* orthorhombic BeN2Si (space group Pna21), (1 1 0) facet: ML-r2SCAN meta-GGA IP 5.76 eV
* orthorhombic Ba3SeSi3Sn (space group Pnma), (2 1 1) facet: ML-r2SCAN meta-GGA IP 3.20 eV
* orthorhombic Mg2O5Se (space group Cmcm), (1 1 0) facet: ML-r2SCAN meta-GGA IP 7.07 eV
* Sr4LaBiS4 (space group I4/m), (310) surface: ML-r2SCAN+rVV10 IP 3.43 eV
* Sr3CaB8O16 (space group P-1), (021) surface: ML-r2SCAN meta-GGA IP 6.23 eV
* monoclinic barium zirconium selenide Ba2ZrSe4 (space group P21/m), (0 0 1) facet: ML-r2SCAN+rVV10 IP 4.57 eV
* monoclinic Bi2Co2O2Se3 (space group C2/m), (2 0 -1) facet: ML-r2SCAN meta-GGA IP 4.68 eV
* orthorhombic Ag4Ba14Ge5S2Te12 (space group Pbam), (1 2 0) facet: ML-r2SCAN+rVV10 IP 3.48 eV
* tetragonal Cu4NdPtS11Tm3 (space group I-4), (1 0 2) facet: ML-r2SCAN meta-GGA (remark: 4f levels left out) IP 5.18 eV
* triclinic C24H26Co (space group P-1), (0 1 1) facet: ML-r2SCAN+rVV10 IP 3.76 eV
* monoclinic ClCs3Sb (space group C2/m), (1 1 3) facet: ML-r2SCAN+rVV10 IP 2.01 eV
* Rb6V3Nb3O12(BO3)4 (space group P-62m), (10-10) surface: ML-r2SCAN meta-GGA IP 5.83 eV
* cubic cadmium chromium oxide CdCr2O4 (space group Fd-3m), (1 1 1) facet: ML-r2SCAN meta-GGA IP 3.56 eV
* orthorhombic calcium zinc oxide Ca3Zn2O5 (space group Pmn21), (0 1 0) facet: ML-r2SCAN meta-GGA IP 4.94 eV
* monoclinic AgCuMgS4Si (space group Pc), (2 1 0) facet: ML-r2SCAN+D4 IP 5.37 eV
* orthorhombic cesium lithium niobium telluride Cs2LiNbTe4 (space group Fddd), (0 1 1) facet: ML-r2SCAN+rVV10 IP 4.39 eV
* rhombohedral barium molybdenum oxide BaMo6O12 (space group R-3), (3-1-21) facet: ML-r2SCAN meta-GGA IP 4.87 eV
* WMoO6 (space group Pm), (100) surface: ML-r2SCAN+rVV10 IP 8.48 eV
* Mg3MoN3 (space group Cmcm), (100) surface: ML-r2SCAN meta-GGA IP 3.28 eV
* orthorhombic O8RaS2Sr (space group Pmmn), (0 0 1) facet: ML-r2SCAN meta-GGA IP 6.79 eV
* orthorhombic AsCrS (space group Pmn21), (1 1 0) facet: ML-r2SCAN meta-GGA IP 5.24 eV
* SrBe2N2 (space group P-3m1), (0001) surface: ML-r2SCAN meta-GGA IP 2.85 eV
* orthorhombic MgSbTe3Tl (space group Cmc21), (1 0 0) facet: ML-r2SCAN+rVV10 IP 4.96 eV
* Mg7(CN2)6(OH)F (space group Cm), (010) surface: ML-r2SCAN+rVV10 IP 5.21 eV
* orthorhombic BrLaO2Sr (space group Cmcm), (1 0 0) facet: ML-r2SCAN meta-GGA IP 5.06 eV
* trigonal barium cadmium oxide Ba3CdO4 (space group P3m1), (01-12) facet: ML-r2SCAN+rVV10 IP 3.29 eV
* monoclinic GaKO8Se2 (space group C2/m), (1 0 0) facet: ML-r2SCAN meta-GGA IP 8.31 eV
* monoclinic CaF8SiZr (space group P21), (1 0 1) facet: ML-r2SCAN+rVV10 IP 6.27 eV
* Ag2CdMnO4 (space group P2/c), (001) surface: ML-r2SCAN+U IP 5.00 eV
* triclinic In14Mn3S22Se9Zn7 (space group P-1), (0 1 -1) facet: ML-r2SCAN+rVV10 IP 5.78 eV
* Ba2SiO4 (space group Imma), (001) surface: ML-r2SCAN meta-GGA IP 3.81 eV
* LiGe2N3 (space group Cmc21), (110) surface: ML-r2SCAN meta-GGA IP 5.92 eV